Calculated results with some random noise added

We ran approximate HSE06 on a Ca atom occupying an Al lattice site neighboring a Zn atom occupying an Al lattice site in sapphire (aluminium oxide) (remark: the host may rearrange around Ca_Al–Zn_Al(+2)) and found that its binding energy (positive if they attract) (Ca_Al(+1) + Zn_Al(+1) → Ca_Al–Zn_Al(+2)) is 0.55 eV.
We ran approximate HSE06 on a Sc atom occupying a Hf lattice site neighboring a W atom occupying a Hf lattice site in ordered Hf₀.₅Zr₀.₅O₂ (space group Pc, no. 7) (modeled as an ordered alloy) and found that its binding energy (positive if they attract) (Sc_Hf(-1) + W_Hf(+2) → Sc_Hf–W_Hf(+1)) is 0.23 eV.
When a Mg atom occupying a Hf lattice site neighboring a Ta atom occupying a Hf lattice site in monoclinic hafnium dioxide (space group P2₁/c, no. 14) is calculated with approximate HSE06, the binding energy (positive if they attract) (between neutral defects) is 3.28 eV.
When a C atom occupying an O lattice site neighboring a K interstitial in alpha-quartz silicon dioxide is calculated with approximate HSE06, the binding energy (positive if they attract) (between neutral defects) is 4.38 eV.
When a Ga atom occupying a Zr lattice site neighboring a Ga atom occupying a Zr lattice site in baddeleyite (zirconium oxide) is calculated with approximate HSE06, the binding energy (positive if they attract) (between neutral defects) is 1.57 eV.
We ran approximate HSE06 on a Ge atom occupying a Ga lattice site neighboring a Sn atom occupying a Ga lattice site in wurtzite gallium(III) nitride (space group P6₃mc, no. 186) and found that its binding energy (positive if they attract) (between neutral defects) is -1.07 eV.
We ran approximate HSE06 on a Sr atom occupying a La lattice site neighboring a Sr atom occupying a La lattice site in hexagonal lanthanum(III) oxide and found that its binding energy (positive if they attract) (Fermi level at the conduction band's bottom) is -0.25 eV.